Estimates for ideal, clean interfaces

ML-r2SCAN+rVV10 gives CdGeAs₂(100) with a SrCN₂(011̄2) overlayer a work of separation of 0.59 J/m².
ML-r2SCAN+rVV10 predicts that AlNbO₄(110) with a PbSe(100) overlayer has a work of separation of 0.53 J/m².
ML-r2SCAN+rVV10 gives HfSi(210) with a Cu(110) overlayer a work of separation of 2.77 J/m².
ML-r2SCAN+rVV10 predicts that rhombohedral MoS₂(0001) with an YRh₂(111) overlayer (remark: this method failed a lab check: work of separation) has a work of separation of 1.89 J/m².
ML-r2SCAN+rVV10 gives SrF₂(111) with a VN(100) overlayer (remark: this method failed a lab check: work of separation) a work of separation of 0.61 J/m².
ML-r2SCAN+rVV10 predicts that I41/amd Sn(101) on R-3m As(0001) has a work of separation of 0.53 J/m².
ML-r2SCAN+rVV10 gives BeF₂(101̄1) with a Ti₅Si₃(101̄0) overlayer (remark: this method failed a lab check: work of separation) a work of separation of 1.32 J/m².
ML-r2SCAN+rVV10 predicts that TmTl(111) with a Rh(111) overlayer has a work of separation of 3.63 J/m².